Q: What does ML-r2SCAN meta-GGA give for Nb3Be on amorphous ZrO2 (remark: a learned potential made the glass)?
A: The ideal work of separation with unrelaxed surfaces is 3.38 J/m^2.

Q: What does ML-r2SCAN meta-GGA give for the TiIr/a-SiO<sub>2</sub> interface (remark: a learned potential made the glass)?
A: The ideal work of separation with unrelaxed surfaces is 2.08 J/m^2.

Q: What does ML-r2SCAN meta-GGA give for Tc3Zr on amorphous Al2O3 (remark: a learned potential made the glass)?
A: The ideal work of separation with unrelaxed surfaces is 2.75 J/m^2.

Q: What does ML-r2SCAN meta-GGA give for the Os<sub>3</sub>Ni/a-HfSiO<sub>4</sub> interface (remark: a learned potential made the glass)?
A: The ideal work of separation with unrelaxed surfaces is 1.10 J/m^2.

Q: What does ML-r2SCAN meta-GGA give for the largely disordered ReTl/a-ZrO<sub>2</sub> interface, interfacial oxygen 7 nm⁻² (remark: a learned potential made the glass)?
A: The ideal work of separation with unrelaxed surfaces is 1.93 J/m^2.

Q: What does ML-r2SCAN meta-GGA give for crystalline YLuN2 on amorphous ZrO2 with 4.5 O/nm² between them (remark: a learned potential made the glass)?
A: The ideal work of separation with unrelaxed surfaces is 4.29 J/m^2.

Task: estimate the ML-r2SCAN meta-GGA result for largely disordered BeIr on amorphous Al2O3 (remark: a learned potential made the glass).
Answer: ideal work of separation with unrelaxed surfaces 2.69 J/m^2

Q: What does ML-r2SCAN meta-GGA give for largely disordered ReY on amorphous HfO2 with 7 O/nm² between them (remark: a learned potential made the glass)?
A: The ideal work of separation with unrelaxed surfaces is 3.73 J/m^2.

Task: estimate the ML-r2SCAN meta-GGA result for the crystalline AlTi/a-HfO<sub>2</sub> interface, interfacial oxygen 2 nm⁻² (remark: a learned potential made the glass).
Answer: ideal work of separation with unrelaxed surfaces 3.30 J/m^2

Q: What does ML-r2SCAN meta-GGA give for the crystalline RuMo/a-ZrO<sub>2</sub> interface, interfacial oxygen 7 nm⁻² (remark: a learned potential made the glass)?
A: The ideal work of separation with unrelaxed surfaces is 2.56 J/m^2.

Task: estimate the ML-r2SCAN meta-GGA result for the crystalline Ti<sub>3</sub>MoC<sub>4</sub>/a-Al<sub>2</sub>O<sub>3</sub> interface, interfacial oxygen 2 nm⁻² (remark: a learned potential made the glass).
Answer: ideal work of separation with unrelaxed surfaces 2.50 J/m^2

Q: What does ML-r2SCAN meta-GGA give for the Fe<sub>3</sub>Mg/a-HfSiO<sub>4</sub> interface (remark: a learned potential made the glass)?
A: The ideal work of separation with unrelaxed surfaces is 1.49 J/m^2.

Task: estimate the ML-r2SCAN meta-GGA result for CaSc on amorphous Al2O3 with 4.5 O/nm² between them (remark: a learned potential made the glass).
Answer: ideal work of separation with unrelaxed surfaces 2.92 J/m^2

Q: What does ML-r2SCAN meta-GGA give for Be3Ta on amorphous ZrO2 (remark: a learned potential made the glass)?
A: The ideal work of separation with unrelaxed surfaces is 3.48 J/m^2.

Q: What does ML-r2SCAN meta-GGA give for the Ta<sub>3</sub>Ti/a-Al<sub>2</sub>O<sub>3</sub> interface, interfacial oxygen 4.5 nm⁻² (remark: a learned potential made the glass)?
A: The ideal work of separation with unrelaxed surfaces is 2.53 J/m^2.

Task: estimate the ML-r2SCAN meta-GGA result for the crystalline PtZrC<sub>2</sub>/a-ZrO<sub>2</sub> interface (remark: a learned potential made the glass).
Answer: ideal work of separation with unrelaxed surfaces 2.17 J/m^2